Estimates for ideal, clean interfaces

| Formula | Functional | Remark | Result |
|---|---|---|---|
| P2<sub>1</sub>/m ZrTe<sub>3</sub> (10-1) grown on Pm-3m TiRe (110) | surrogate r2SCAN+rVV10 | - | work of interfacial separation 2.73 J/m² |
| P4<sub>2</sub>/nmc HfO<sub>2</sub> (001) grown on P4/nmm LaSF (001) | surrogate r2SCAN+rVV10 | - | work of interfacial separation 1.05 J/m² |
| Fm-3m Fe<sub>3</sub>Al (100) grown on Pm-3m RuAl (110) | surrogate r2SCAN+rVV10 | - | work of interfacial separation 3.91 J/m² |
| Fm-3m VN (100) grown on Fm-3m Ni (110) | surrogate r2SCAN+rVV10 | - | work of interfacial separation 2.99 J/m² |
| Fm-3m CoSi<sub>2</sub> (110) grown on Pm-3m LaSn<sub>3</sub> (110) | surrogate r2SCAN+rVV10 | - | work of interfacial separation 1.96 J/m² |
| Fm-3m CdO (100) grown on I4/mmm Ca<sub>4</sub>Sb<sub>2</sub>O (001) | surrogate r2SCAN+rVV10 | - | work of interfacial separation 1.11 J/m² |
| I4/m Nb<sub>21</sub>S<sub>8</sub> (100) grown on C2/m TaAs<sub>2</sub> (20-1) | surrogate r2SCAN+rVV10 | - | work of interfacial separation 2.69 J/m² |
| Pnma PdGe (111) grown on Pm-3m ScPt (110) | surrogate r2SCAN+rVV10 | - | work of interfacial separation 2.46 J/m² |
| Pm-3m ErMg (110) grown on I4/mmm In (110) | surrogate r2SCAN+rVV10 | - | work of interfacial separation 2 J/m² |
| Pm-3m HoTl (111) grown on P6/mmm TaB<sub>2</sub> (0001) | surrogate r2SCAN+rVV10 | - | work of interfacial separation 3.53 J/m² |
| Cmcm Y<sub>3</sub>Ge<sub>4</sub> (001) grown on P6<sub>3</sub>/mmc GaS (0001) | surrogate r2SCAN+rVV10 | this method failed a lab check: work of separation | work of interfacial separation 0.64 J/m² |
| Pnma PtSi (101) grown on Ibam V<sub>6</sub>Si<sub>5</sub> (011) | surrogate r2SCAN+rVV10 | - | work of interfacial separation 3.33 J/m² |
| Im-3m Cr (100) grown on Cmce Ba<sub>2</sub>PdF<sub>6</sub> (100) | surrogate r2SCAN+rVV10 | this method failed a lab check: work of separation | work of interfacial separation 1.17 J/m² |
| Pm-3m ScPd<sub>3</sub> (100) grown on I4/mcm CoSn<sub>2</sub> (110) | surrogate r2SCAN+rVV10 | - | work of interfacial separation 2.6 J/m² |
| Pm-3m SrHg(100) on P6/mmm HfB2(0001) | surrogate r2SCAN+rVV10 | - | work of interfacial separation 2.9 J/m² |
| Fm-3m Pd (111) grown on R-3m BaNiF<sub>6</sub> (10-10) | surrogate r2SCAN+rVV10 | this method failed a lab check: work of separation | work of interfacial separation 0.88 J/m² |
| Fm-3m Co<sub>2</sub>MnSi (110) grown on Pnma GdScO<sub>3</sub> (100) | surrogate r2SCAN+rVV10 | this method failed a lab check: work of separation | work of interfacial separation 1.63 J/m² |
| R-3m MoB2(10-14) on P4mm BaTiO3(100) | surrogate r2SCAN+rVV10 | this method failed a lab check: work of separation | work of interfacial separation 1.65 J/m² |
| La (111)–Sr-terminated SrSnO<sub>3</sub> (010) interface | surrogate r2SCAN+rVV10 | this method failed a lab check: a work of adhesion's change between two substrates | work of separation (WoS) 1.44 J/m² |
| Fm-3m TaC (100) grown on P-1 Ca<sub>2</sub>V<sub>2</sub>O<sub>7</sub> (101) | surrogate r2SCAN+rVV10 | this method failed a lab check: work of separation | work of interfacial separation 1.1 J/m² |
| P6<sub>3</sub>/mmc Co (0001) grown on R-3m NaN<sub>3</sub> (01-12) | surrogate r2SCAN+rVV10 | this method failed a lab check: work of separation | work of interfacial separation 0.55 J/m² |
| Pm-3m MgAg (111) grown on Fm-3m LaH<sub>2</sub> (111) | surrogate r2SCAN+rVV10 | - | work of interfacial separation 1.38 J/m² |
| P6/mmm VB<sub>2</sub> (10-12) grown on Fm-3m KCl (110) | surrogate r2SCAN+rVV10 | this method failed a lab check: work of separation | work of interfacial separation 1.06 J/m² |
| Fm-3m Ag (100) grown on P4/nmm Ba<sub>2</sub>OTe (001) | surrogate r2SCAN+rVV10 | this method failed a lab check: work of separation | work of interfacial separation 0.63 J/m² |
| Pm-3m SrTiO<sub>3</sub> (110) grown on Fddd Ag<sub>2</sub>SO<sub>4</sub> (001) | surrogate r2SCAN+rVV10 | - | work of interfacial separation 1.07 J/m² |
| P6<sub>3</sub>/mmc Ru (10-10) grown on R-3m RbLuO<sub>2</sub> (0001) | surrogate r2SCAN+rVV10 | this method failed a lab check: work of separation | work of interfacial separation 0.65 J/m² |
| I4/mcm W<sub>5</sub>Si<sub>3</sub> (101) grown on Cmcm NbB (010) | surrogate r2SCAN+rVV10 | - | work of interfacial separation 4.71 J/m² |
| P4<sub>2</sub>/mnm TaO<sub>2</sub> (110) grown on Fm-3m Xe (111) | surrogate r2SCAN+rVV10 | this method failed a lab check: work of separation | work of interfacial separation 0.29 J/m² |
| Fm-3m ErAs(100) on Im-3m Fe(100) | surrogate r2SCAN+rVV10 | - | work of interfacial separation 2.77 J/m² |
| P4/mmm CuAu (110) grown on I4<sub>1</sub>md NbAs (001) | surrogate r2SCAN+rVV10 | - | work of interfacial separation 3.65 J/m² |
| Imm2 Cu<sub>2</sub>SnTe<sub>3</sub> (010) grown on Pm-3m YPt<sub>3</sub> (100) | surrogate r2SCAN+rVV10 | - | work of interfacial separation 2.28 J/m² |
| Fm-3m ScSe (100) grown on Pnma CaZrO<sub>3</sub> (100) | surrogate r2SCAN+rVV10 | this method failed a lab check: work of separation | work of interfacial separation 1.01 J/m² |